Estimates for ideal, clean interfaces

1. Al(110) [Fm-3m]/Cu3Al(001) [Pmmn] stack: surrogate r2SCAN+rVV10 separation work 2.37 J/m^2
2. LaH2(111) [Fm-3m]/BaCO3(100) [Pnma] stack: surrogate r2SCAN+rVV10 (remark: this method failed a lab check: work of separation) separation work 0.73 J/m^2
3. Ti2N(110) [P42/mnm]/NiS(10-11) [R3m] stack: surrogate r2SCAN+rVV10 separation work 4.56 J/m^2
4. Pm-3m TmAu(111) on I4/mmm NbPd3(101): surrogate r2SCAN+rVV10 separation work 3.59 J/m^2
5. NiB(010) [Cmcm]/InF3(01-12) [R-3c] stack: surrogate r2SCAN+rVV10 (remark: this method failed a lab check: work of separation) separation work 0.57 J/m^2
6. Nb3Sn(100) [Pm-3n]/Pd3S(001) [Cmcm] stack: surrogate r2SCAN+rVV10 separation work 3.86 J/m^2
7. CuAu(001) [P4/mmm]/NiMnSb(110) [F-43m] stack: surrogate r2SCAN+rVV10 separation work 2.66 J/m^2
8. W(110) [Im-3m]/Ag2BaS2(10-11) [P-3m1] stack: surrogate r2SCAN+rVV10 (remark: this method failed a lab check: work of separation) separation work 1.68 J/m^2
9. Cmc21 Ca3Ti2O7(100) on P42/nmc ZrO2(100): surrogate r2SCAN+rVV10 separation work 1.29 J/m^2
10. Mo(100) [Im-3m]/GaAs(110) [F-43m] stack: surrogate r2SCAN+rVV10 (remark: this method failed a lab check: work of separation) separation work 2.86 J/m^2
11. LiBr(110) [Fm-3m]/BaBr2(101) [Pnma] stack: surrogate r2SCAN+rVV10 separation work 0.43 J/m^2
12. Pd(110) [Fm-3m]/LaPt2(100) [Fd-3m] stack: surrogate r2SCAN+rVV10 separation work 4.27 J/m^2
13. P-31c Ti6O(0001) on Pm-3m PdCu3(100): surrogate r2SCAN+rVV10 separation work 4.75 J/m^2
14. Ra(100) [Im-3m]/LaNi2(100) [Fd-3m] stack: surrogate r2SCAN+rVV10 separation work 1.38 J/m^2
15. Na(100) [Im-3m]/Ba2Bi2O5(011) [P21/c] stack: surrogate r2SCAN+rVV10 (remark: this method failed a lab check: work of separation) separation work 0.86 J/m^2
16. InS(100) [Pnnm]/InGaP2(001) [P-4m2] [zincblende (100)] stack: surrogate r2SCAN+rVV10 separation work 0.85 J/m^2